{"compound": "orthorhombic Sn₂Sr₅Sb₆", "space_group": "Pbam", "method": "ML-r²SCAN+rVV10", "electron effective mass m* [m_0]": 0.187}